Neither calculated nor measured, every value below is a machine-learned model's estimate of what the named method would find. Some random noise has been added.

For a system consisting of single-layer MoTe$_{2}$ with an adsorbed B atom sitting right next to an added Au atom on top of the layer (remark: all defects neutral), the ML-predicted HSE06 defect-pair binding energy is 0.9 eV.
[ML-predicted HSE06] The binding energy (positive if they attract) (between neutral defects) for a nearest-neighbor F_{S}–Mn_{i} pair in 2H-WS2 (P6_3/mmc, no. 194) is about 0.4 eV.
Turning to the Ge–S complex (Ge_Ca–S_F) in fluorite CaF₂, the ML-predicted HSE06 pairing energy for neutral pair from neutral constituents (> 0 is attractive) amounts to 6.38 eV.
We consider a defect pair of an interstitial Na atom and Si substituting for O in wurtzite BeO (#186), for which the ML-predicted HSE06 binding energy (positive if they attract) (between neutral defects) is about 4.55 eV.
